- Sc2Se3 (scandium(III) selenide) in C2/m, niobium at the scandium position (Nb_Sc): ML-r2SCAN with HSE06 band edges (remark: further charges may be stable) E(0/−1) - E_VBM 1.42 eV
- TiN(001) in contact with ZrSiO4(101): ML-r2SCAN+rVV10 with HSE06 band edges n-type barrier height 2.11 eV
- SnW7Si16O48 in C2: ML-r2SCAN+U B_0 80 GPa
- LaPm6MnNi2SbAu2 in P4/nmm: ML-r2SCAN B_0 64 GPa
- Pm-3m LaCd(110) on P63/mmc MgMoN2(10-12): ML-r2SCAN+rVV10 with HSE06 band edges (remark: this method failed a lab check) n-type barrier height 1.13 eV
- Co(0001) on AlF3(10−10) (rhombohedral trifluoride structure): ML-r2SCAN+rVV10 (remark: this method failed a lab check) work of separation 0.26 J/m²
- junction between β-Al0.5In0.25Ga1.25O3 and β-(Al0.625Ga0.375)2O3, coherently strained to (001)-oriented β-Al0.75Ga1.25O3: an ML model of a dielectric-dependent hybrid with spin–orbit coupling (remark: this method failed a lab check) VBO (β-Al0.5In0.25Ga1.25O3 relative to β-Al1.25Ga0.75O3) 0.32 eV
- Ti4AlC3 in P63/mmc, (10-12) surface: an ML model of the study of adsorption in HSE06 (starting from r2SCAN's structures) H adsorption energy (HSE06) -1.26 eV
- SrAc4SnSe8 in P-1: ML-r2SCAN+rVV10 hole eff. mass 1.98 m_0
- LaBiGaAlO6 in P21, (100) surface: ML-r2SCAN surface energy σ 1.19 J/m²
- intermetallic Mg3Ru2ZnIn3 in P-62m: ML-r2SCAN plasma frequency 3.86 eV
- α-FeSi2 on ZnO(10-10): ML-r2SCAN interfacial energy -0.36 J/m²